Surrogate-model predictions

ML-HSE06 predicts that interstitial Co next to interstitial H in CaF2 (space group Fm-3m) has a binding energy (positive if they attract) (Co_i(-1) + H_i(-1) → Co_i–H_i(-2)) of -0.21 eV.
ML-HSE06 predicts that the Na-on-Hf substitution adjacent to the Lu_Hf substitutional defect in m-HfO2 (remark: shallow levels aren't counted) has a transition level above valence band (-1/-2) of 1.21 eV.
ML-estimated HSE06 gives fluorine replacing a germanium atom paired with a Ga_Ge substitution in germanium (remark: shallow levels aren't counted) a +2/+1 thermodynamic level (from VBM) of 0.31 eV.
estimated r2SCAN gives As migration by the interstitial mechanism in Y3Al5O12 (space group Ia-3d) (garnet, charge +5) a migration barrier of 1.64 eV.
ML-r2SCAN gives substitutional Te on the O sublattice diffusing with a O vacancy [+2] in Al2O3 (θ-phase) a rate-limiting migration barrier of 2.92 eV.
estimated HSE06 predicts that Ta interstitial in charge state +3 in CdTe (zinc-blende) has a hopping barrier for long-range diffusion of 1.37 eV.
surrogate HSE06 predicts that one Mg atom in place of a host Al atom immediately neighbouring a single Te atom replacing As in zinc-blende AlAs has a binding energy, neutral complex from neutral partners of 2.7 eV.
surrogate HSE06 predicts that a F atom occupying a N site next to interstitial Li in cubic BN (remark: shallow levels aren't counted) has a (+2/+1) level measured from the valence band maximum of 2.46 eV.
ML-estimated HSE06 predicts that manganese on the zinc site beside a Mg_Zn substitution in wurtzite ZnO (remark: shallow levels aren't counted) has a E(+1/0) − E_VBM of 0.97 eV.
surrogate HSE06 gives B on Si's site next to Be on C's site in 4H-SiC (remark: shallow levels aren't counted) a +1/0 thermodynamic level below the CBM of 2.56 eV.
ML-predicted r2SCAN predicts that interstitial Fe diffusion in GaAs (space group F-43m) (zinc-blende, charge 0) has a diffusion barrier of 0.49 eV.
surrogate HSE06 predicts that the S_O-V_La pair in rhombohedral LaAlO3 (space group R-3c) has an energy lowering upon pairing, S_O(+6) + v_La(-1) → S_O–v_La(+5) of 5.42 eV.
ML-estimated r2SCAN predicts that Sn on the Si site paired with a Si vacancy in CoSi2 (space group Fm-3m) (fluorite-type) has a diffusion barrier of 2.17 eV.
ML-HSE06 predicts that B substituting for Zr next to an extra, interstitial Co atom in Hf0.5Zr0.5O2 in hafnia's polar orthorhombic form, with Hf and Zr in alternate (001) planes has a binding energy of the +1 complex of 1.81 eV.
ML-predicted HSE06 gives interstitial lithium beside a Cu_i interstitial in diamond cubic Si (remark: shallow levels aren't counted) a +1/0 level relative to the VBM of 0.93 eV.
estimated HSE06 gives Cu at an interstitial site paired with the N-on-O substitution at nearest-neighbour distance in rutile TiO2 (space group P42/mnm) (remark: shallow levels aren't counted) a +1/0 ionization level above the VBM of 1.81 eV.
surrogate HSE06 gives a nearest-neighbor pair of substitutional Sn on the Si sublattice and P in place of one Si atom in SiGe, ordered as zinc blende (the real alloy is random) a binding energy of the neutral pair of 0.03 eV.
ML-predicted HSE06 predicts that Al on W's site next to Ti on W's site in 2H-WSe2 (space group P63/mmc) has a reaction energy gain for Al_W(0) + Ti_W(0) → Al_W–Ti_W(0) of 0.34 eV.
surrogate HSE06 gives substitutional C on the O site and the Be_Si substitutional defect on neighbouring sites in α-quartz SiO2 (remark: shallow levels aren't counted) an energy of the -1/-2 transition above the valence band top of 5.84 eV.
ML-predicted HSE06 gives a complex of substitutional F on the O sublattice and a F_i interstitial in monoclinic Ga2O3 a neutral complex dissociation energy of 3.97 eV.
ML-HSE06 predicts that a nearest-neighbor pair of Zn substituting for Mg and substitutional Ge on the Mg sublattice in rock-salt MgO has a binding energy for Ge_Mg(+2) + Zn_Mg(+1) → Ge_Mg–Zn_Mg(+3) of -0.57 eV.
ML-predicted HSE06 predicts that Mo on Ga's site next to Sn on Ga's site in wurtzite GaN (remark: shallow levels aren't counted) has a thermodynamic charge transition level (+1/0) from the valence band of 3.13 eV.
surrogate HSE06 predicts that the Mn-on-Ge substitution adjacent to Ti at a site normally held by Ge in rutile GeO2 has a binding energy of the pair in charge state +2 of 0.13 eV.
ML-estimated HSE06 gives Sn on the Mo sublattice immediately neighbouring a vacancy left by a missing S atom in bulk 2H-MoS2 a charge-neutral pair binding energy of 0.76 eV.